Values estimated by a neural network for materials that may not exist.

## trigonal Sr21Si6Ru3O38 (space group P-3m1)
ML-r2SCAN meta-GGA results
elastic constant (C12): 66 GPa

## orthorhombic Ba2BeSnSe5 (space group Cmc21)
ML-r2SCAN+rVV10 results
distance to the next valence band: 0.01 eV